Wherever a method is named below, the value is a machine-learned estimate of what it would give, not a calculation or measurement. Some random noise has been added.

Result for Na at an interstitial site at the interface of Si(001) with an overlayer of Ni4B3 (remark: an idealized interface), ML-estimated r2SCAN level, solute segregation energy (energy with the dopant at its preferred interface site less that with it in the semiconductor): about -2.48 eV.
The ML-estimated HSE06 defect-pair binding energy for Y substituting for W as a nearest neighbour of the As-on-W substitution in bulk 2H-WS2 (remark: all defects neutral) is about 0.78 eV.
We report the ML-estimated r2SCAN energy of segregation (dopant at the optimal interface site minus dopant in the semiconductor) for an interface between amorphous TiO2 and Ge(001) containing the Hf_i defect (remark: an idealized interface; a learned potential made the glass) as about -5.45 eV.
The ML-estimated r2SCAN result for the work of separation after relaxation of Ta(110) bonded to Al2O3(100) (β-gallia structure) with 6.1 C atoms per square nanometre in between (remark: not checked against measurements) is about 0.4 J/m2.
If you need the dopant segregation energy (best interface site relative to the semiconductor interior, negative if the interface is preferred) for In at a site normally held by Si placed at the CaGe-on-Si(110) interface (remark: an idealized interface), ML-estimated r2SCAN gives -1.3 eV.
The ML-estimated HSE06 value of the capture energy (drop in energy on adding one neutral interstitial to the neutral cluster) for the complex formed when W at an interstitial site joins a cluster of three Sn substituted next to a vacancy in Si is about 2.2 eV.
The ML-estimated HSE06 value of the pair dissociation energy (energy needed to split the neutral pair into isolated neutral defects) for the first-neighbour pair formed by substitutional Bi on the N site and an extra Sc atom between lattice sites in cubic BN is 0.94 eV.
If you need the binding energy (cost of moving the two defects far apart, all species neutral) for the Cr_Ge substitutional defect directly beside substitutional Nb in germanium, ML-estimated HSE06 gives 2.2 eV.
For P at a site normally held by Si at the Mo/Si(001) interface (remark: an idealized interface), we find the ML-estimated r2SCAN solute segregation energy (energy with the dopant at its preferred interface site less that with it in the semiconductor) to be about -0.4 eV.
Checked the ML-estimated r2SCAN+rVV10 work of separation after relaxation for Pd(001) in contact with YOF(0001) (rhombohedral oxyfluoride structure) across an interface containing 7.3 atoms/nm² of Mn (remark: this method failed a lab check: a work of adhesion's change between two substrates) and got about 0.7 J/m².
For a system consisting of an extra Hf atom between lattice sites at an interface site in the Ta2Ni (relaxed from COD 1524530)/Si(111) stack (remark: an idealized interface), the ML-estimated r2SCAN best-site segregation energy is -2.9 eV.
Checked the ML-estimated r2SCAN+rVV10 interfacial work of separation (both surfaces relaxed, impurity retained by the one that binds it more strongly) for the Co(0001)/lithiophosphate-type Li3PO4(110) junction incorporating 6.5e14 atoms/cm² of O (remark: this method failed a lab check: a work of adhesion's change between two substrates) and got 0.55 J/m².
Density functional theory with ML-estimated HSE06 puts the trapping energy (energy released when the neutral cluster binds one more neutral interstitial) for the Cr_i defect trapped by a complex of one vacancy and one Se on adjoining lattice sites in silicon at 2.46 eV.
Entry for Al at a site normally held by Ge at the boundary between Ge(110) and a film of LaSi (remark: an idealized interface): ML-estimated r2SCAN segregation energy (energy change on moving the dopant from inside the semiconductor to its most stable interface site) = -0.3 eV.
Result for a layer of In(101) on a substrate of HfO2(101) (tetragonal zirconia structure) with H impurities at 6.2e14 cm⁻² sandwiched between them (remark: not checked against measurements), ML-estimated r2SCAN level, separation energy per unit area (after relaxation, impurity kept on the side that minimizes the energy): 0.1 J/m².
Evaluating the relaxed work of separation for V-ended 211 MAX-type V2AlC(0001) coated with V(110), with 4.4e14 atoms/cm² of B at the boundary (remark: this method has passed no lab check, and failed one on pairs that react) with ML-estimated r2SCAN+rVV10 gives 5.99 J/m2.
If you need the work of separation (relaxed separated slabs minus the joined interface, per unit area, with the impurity on its preferred side) for the Bi(0001)/BaO-ended cubic perovskite-type BaTiO3(001) stack with 5.4 S atoms per square nanometre between the layers (remark: this method failed a lab check: a work of adhesion's change between two substrates), ML-estimated r2SCAN+rVV10 gives 0.47 J/m².
The entry for an extra Fe atom between lattice sites and Sr on the Ge sublattice side by side in germanium records the ML-estimated HSE06 defect binding energy (pair and separate parts all uncharged, positive means bound) as 2.07 eV.
